Machine-learning estimates, not calculations

hafnon, HfSiO4, Ti occupying one Si site and one Be atom in place of a host Hf atom on neighbouring sites | ML-predicted HSE06 | binding energy of the complex formed via Be_Hf(0) + Ti_Si(0) → Be_Hf–Ti_Si(0) 0.94 eV